ML estimates for possibly hypothetical materials (not simulated directly)

Within ML-r2SCAN, Li2CeY2Ga (P4/mmm) is found to have a ferromagnetic stabilization energy relative to the lowest competing magnetic order of -9 meV per magnetic atom.

Within ML-r2SCAN+rVV10 with HSE06 band edges, monoclinic Y₂GeO₅(201̄)/cubic Ge(110), lattice match 2 is found to have a conduction band offset (Y₂GeO₅ relative to Ge) of 1.29 eV.

CaV₃O₈ (P2₁/m) was studied in ML-r2SCAN+U, where its DOS effective mass m*_DOS (holes) equals 10.0 m_e.

Ag2InGaTe2Se2 (P-1) was studied in ML-r2SCAN+rVV10, where its estimated band gap volume deformation potential equals -2.35 eV.

Within ML-r2SCAN, Al₄V₂O₁₁ (P2₁/c) is found to have a Poisson's ratio of 0.278.

Within ML-r2SCAN, PaTiO₄Cl (Pmm2) (at 300 K) is found to have a thermal-conductivity-weighted median phonon lifetime of 4.6 ps.

Within ML-r2SCAN, copper zirconate (CuZrO₃) (Pnma) (at 300 K) is found to have a median velocity of the phonons responsible for heat conduction of 3.17 km s⁻¹.

Within ML-r2SCAN, CaLa₃Zn₆Au₂ (Cm) is found to have a fraction of daylight transmitted by a 10-nm-thick film of 24.7 %.

ordered ZnS₀.₅Se₀.₅ (I4̄2d) was studied in ML-r2SCAN, where its frequency of the uppermost LO branch as q → 0 equals 326 cm^-1.

Within ML-r2SCAN+rVV10, KCaHgBr₅ (C2/c) is found to have an estimated minimum direct band gap with spin-orbit coupling of 2.77 eV.

a-Ba₀.₅Hf₀.₄₂Zr₀.₀₈O₁.₅ was studied in ML-r2SCAN+rVV10 (remark: a learned potential made the glass), where its mean nearest-neighbour bond distance equals 2.441 Å.

germanium tetraiodide (GeI₄) (P2₁/c) was studied in ML-r2SCAN shifted to the HSE06 gap+SOC, where its estimated E_onset − Eg equals 0.103 eV.